Neural-network predictions for known or invented materials (not calculations)

* WSe2 (tungsten diselenide) [No. 5], W monovacancy (V_W): ML-r²SCAN+rVV10 with HSE06 band edges (remark: further charges may be stable) transition level above valence band (0/-1) 0.49 eV
* TiO2 [C2/m], Ho on Ti's site: ML-r²SCAN with HSE06 band edges (remark: further charges may be stable; 4f levels left out) transition level above valence band (0/-1) 1.07 eV
* Sn(IO3)4 [P-1], I on Sn's site: ML-r²SCAN with HSE06 band edges (remark: further charges may be stable) transition level above valence band (0/-1) 2.83 eV
* CaMoO4 (calcium molybdate) [No. 88], substitutional Mn on the Mo site (Mn_Mo): ML-r²SCAN with HSE06 band edges (remark: further charges may be stable) transition level above valence band (0/-1) 2.49 eV
* NaCaBe3P7 [No. 139], P antisite on the Na site (P_Na): ML-r²SCAN with HSE06 band edges (remark: further charges may be stable) transition level above valence band (0/-1) 1.16 eV
* GdI3 (gadolinium iodide) [No. 162], substitutional Cr on the Gd site (Cr_Gd): ML-DD-RSH-CAM (remark: further charges may be stable) transition level above valence band (0/-1) 1.78 eV
* double perovskite Sr2YSbO6, substitutional N on the O site (N_O): ML-r²SCAN with HSE06 band edges (remark: further charges may be stable) transition level above valence band (0/-1) 2.52 eV
* BaIn2Te4 [Fddd], Te vacancy: ML-hybrid DFT (HSE06) (remark: further charges may be stable) transition level above valence band (0/-1) 1.69 eV
* Mn2ZrO4 [Pbam], Mn on Zr's site: ML-hybrid DFT (HSE06) (remark: further charges may be stable) transition level above valence band (0/-1) 0.91 eV
* CaB2C2 [No. 140], substitutional Li on the Ca site (Li_Ca): ML-hybrid DFT (HSE06) (remark: further charges may be stable) transition level above valence band (0/-1) 0.00 eV
* KHoNiTe3 [No. 63], substitutional Pr on the Ni site (Pr_Ni): ML-hybrid DFT (HSE06) (remark: further charges may be stable; 4f levels left out) transition level above valence band (0/-1) 1.04 eV
* CuSCN (copper(I) thiocyanate) [No. 186], substitutional F on the S site (F_S): ML-hybrid DFT (HSE06) (remark: further charges may be stable) transition level above valence band (0/-1) 1.15 eV